Estimated by a model fitted to DFT

surrogate hybrid DFT (HSE06) gives the (As_{O} + Sc_{Hf}) complex in polar orthorhombic hafnium oxide (Pca2₁) (remark: shallow levels aren't counted) a (0/2−) defect level below the bottom of the conduction band of 3.27 eV.